Machine-learning estimates, not calculations

α-W(110) deposited on B2 TmTl(100) by ML-predicted r²SCAN+rVV10 → interfacial work of separation 3.28 J/m^2
tetragonal CaO2(001) deposited on trigonal SrMg2N2(0001) by ML-predicted r²SCAN+rVV10 → interfacial work of separation 1.9 J/m^2
P63/mmc Ti(0001) on Pnnm CaCl2(100) by ML-predicted r²SCAN+rVV10 (remark: this method failed a lab check: work of separation) → interfacial work of separation 0.99 J/m^2
TiO2(100) [P4_2/mnm] deposited on monoclinic BaBiO3(111) by ML-predicted r²SCAN+rVV10 → interfacial work of separation 1.45 J/m^2
rhombohedral Bi(0001) deposited on tetragonal Pt2Si(101) by ML-predicted r²SCAN+rVV10 → interfacial work of separation 1.19 J/m^2
cubic RuAl(100) deposited on L12 ThRh3(110) by ML-predicted r²SCAN+rVV10 → interfacial work of separation 5.06 J/m^2
marcasite-type NiSb2(010) deposited on tetragonal PdS(110) by ML-predicted r²SCAN+rVV10 (remark: this method failed a lab check: work of separation) → interfacial work of separation 1.04 J/m^2
hexagonal Mg(10-10) deposited on monoclinic Ba3P14(010) by ML-predicted r²SCAN+rVV10 (remark: this method failed a lab check: work of separation) → interfacial work of separation 0.63 J/m^2
Cu3Au(111) on Nb2O5(100) (B-type pentoxide structure) by ML-predicted r²SCAN+rVV10 (remark: this method failed a lab check: a work of adhesion's change between two substrates) → interfacial work of separation 1.2 J/m^2
Pm-3m VIr3(100) on P63/mmc Ti2GaC(0001) by ML-predicted r²SCAN+rVV10 → interfacial work of separation 6.36 J/m^2
rhombohedral Bi(01-12) deposited on tetragonal MnF2(100) by ML-predicted r²SCAN+rVV10 (remark: this method failed a lab check: work of separation) → interfacial work of separation 0.33 J/m^2
orthorhombic Ti9Se2(010) deposited on orthorhombic ZrGe2(010) by ML-predicted r²SCAN+rVV10 → interfacial work of separation 2.36 J/m^2
hexagonal WN(0001) deposited on cubic LaPt2(111) by ML-predicted r²SCAN+rVV10 → interfacial work of separation 4.86 J/m^2
cubic YPd3(100) deposited on cubic Fe(110) by ML-predicted r²SCAN+rVV10 → interfacial work of separation 3.26 J/m^2
hexagonal AlN(10-10) deposited on tetragonal Ga2AsP(100) [zincblende (110)] by ML-predicted r²SCAN+rVV10 → interfacial work of separation 1.24 J/m^2
fcc Cu(111) deposited on cubic Fe4N(110) by ML-predicted r²SCAN+rVV10 → interfacial work of separation 3.19 J/m^2
rhombohedral CdCl2(0001) deposited on tetragonal Ag2BaGeS4(100) by ML-predicted r²SCAN+rVV10 → interfacial work of separation 0.22 J/m^2
Fm-3m NaF(100) on Fm-3m Mg2Ge(111) by ML-predicted r²SCAN+rVV10 → interfacial work of separation 0.55 J/m^2
orthorhombic Pt2Ge3(201) deposited on tetragonal HfSiS(001) by ML-predicted r²SCAN+rVV10 → interfacial work of separation 0.66 J/m^2
cubic BaNbO3(100) deposited on rhombohedral HgIn(10-14) by ML-predicted r²SCAN+rVV10 → interfacial work of separation 1.07 J/m^2
F-43m ZnSe(110) on Pm-3m KTaO3(110) by ML-predicted r²SCAN+rVV10 → interfacial work of separation 0.9 J/m^2
P21/c As2Se3(010) on Imma BaPbO3(121) by ML-predicted r²SCAN+rVV10 → interfacial work of separation 0.71 J/m^2
orthorhombic GdScO3(001) deposited on rhombohedral CaSnF6(01-12) by ML-predicted r²SCAN+rVV10 → interfacial work of separation 1.54 J/m^2
orthorhombic K2SO4(001) deposited on trigonal CaMg2Bi2(10-11) by ML-predicted r²SCAN+rVV10 → interfacial work of separation 0.42 J/m^2